Estimates, from a fitted model

# ML-estimated band gap [eV]; ML-estimated bulk modulus K [GPa]; ML-estimated heat conductivity [W m⁻¹ K⁻¹]
GeO = 1.97 40 6.4
titanic sulfate = 3.36 47 3.03
CrP0.9S0.1O4 (#63) = 3.37 100 6.5
CuSiS2 = 2.82 80 2.71
YRbO2 (#15) = 5.47 90 3.89
Rb2Ag2Ge0.95Si0.05S4 (#72) = 2.85 25 0.476
Mn0.98Co0.02V2O6 = 1.30 80 3.72
KAuBr4O12 = 2.81 20 1.29
Sr0.4Ca1.6PbO4 = 2.75 120 2.26
FeCrN = 0.13 230 11.1
Cs0.8K0.2YGeS4 = 3.20 25 1.10
Ce3Ho3Te10 = 0.54 53 0.78
Sn2SbSe0.62S1.38I3 = 1.56 21 0.461
GaAlSe3 = 2.65 42 1.38
TlIn1.75Al0.25PS2 = 1.77 36 0.90
AlScAs2 = 1.34 66 9.4